Machine-learning estimates, not calculations

With surrogate r²SCAN+rVV10, we obtain for cubic magnesium scandium sulfide (100) on top of tetragonal tungsten trioxide (001) a W_sep of 1.09 J m-2.
With surrogate r²SCAN+rVV10, we obtain for hexagonal tantalum digermanide (0001) on top of orthorhombic niobium monoboride (001) a W_sep of 3.93 J m-2.
Calculations on rhombohedral barium orthovanadate (0001) on top of tetragonal lead chlorofluoride (001) with surrogate r²SCAN+rVV10 yield a W_sep of 0.27 J m-2.
Calculations on tetragonal niobium arsenide (001) on top of tetragonal KInTe₂(211) with surrogate r²SCAN+rVV10 (remark: this method failed a lab check: work of separation) yield a W_sep of 1.92 J m-2.
With surrogate r²SCAN+rVV10, we obtain for cubic AuZn(111) on top of hexagonal tantalum diboride (101̄1) a W_sep of 2.15 J m-2.
Calculations on hexagonal palladium silicide (0001) on top of cubic zirconia(111) with surrogate r²SCAN+rVV10 (remark: this method failed a lab check: work of separation) yield a W_sep of 1.21 J m-2.
With surrogate r²SCAN+rVV10, we obtain for P-3m1 Sc2C(0001) on Cmc21 Si2N2O(010) (remark: this method failed a lab check: work of separation) a W_sep of 3.12 J m-2.
Calculations on cubic ScPt(111) on top of trigonal magnesium bromide (0001) with surrogate r²SCAN+rVV10 (remark: this method failed a lab check: work of separation) yield a W_sep of 0.51 J m-2.
Calculations on R-3m Ti5Al2C3(0001) on Fm-3m SrTe(100) with surrogate r²SCAN+rVV10 (remark: this method failed a lab check: work of separation) yield a W_sep of 1.23 J m-2.
With surrogate r²SCAN+rVV10, we obtain for cubic sodium(110) on top of cubic lead selenide (100) (remark: this method failed a lab check: work of separation) a W_sep of 0.63 J m-2.
With surrogate r²SCAN+rVV10, we obtain for orthorhombic Cu₃Al(100) on top of cubic dititanium carbide (111) a W_sep of 4.09 J m-2.
Calculations on rhombohedral Ba₃As₂O₈(0001) on top of cubic sodium bromide (100) with surrogate r²SCAN+rVV10 yield a W_sep of 0.31 J m-2.